Calculated results with some random noise added

approximate HSE06 predicts that a P–F defect pair (P_C–F_C) in 4H-silicon carbide (No. 186) has a binding energy of the complex (> 0 is attractive) for (F_C–P_C)^{0} formed from F_C^{-} + P_C^{+} of 1.66 eV. approximate HSE06 gives a H–S defect pair (H_i–S_O) in m-hafnium dioxide (remark: a level of S_O–H_i may be missing) a binding energy of the complex (> 0 is attractive) for (S_O–H_i)^{-} formed from S_O^{0} + H_i^{-} of 0.66 eV.